{"compound": "tetragonal Ba2 Ga2 Ni1 Ru1", "space_group": "P-4m2, no. 115", "method": "ML-DFT-HSE06", "predicted band gap [eV]": 0.00}